Compound  Space group  Theory  High-frequency edge of the phonon DOS [cm⁻¹]
rhombohedral ordered SrSe0.25S0.75  R-3m  ML-r2SCAN+rVV10  286
rhombohedral calcium niobium fluoride (CaNbF6)  R-3m  ML-r²SCAN  642
tetragonal In4GaCu3Sn4Au18  P4/mmm  ML-r²SCAN  181
rhombohedral Sr2CeMnSbPb2O12  R3  ML-r2SCAN+U  726
tetragonal ordered Sr0.75Ca0.25F2  I4/mmm  ML-r²SCAN  414
monoclinic lithium barium holmium oxide (Li3BaHoO4)  P2_1/m  ML-r²SCAN  679
monoclinic Ba3LaPtBiSe9  C2/m  ML-r²SCAN  249
MgMnAs2  P-1  ML-r2SCAN+rVV10  295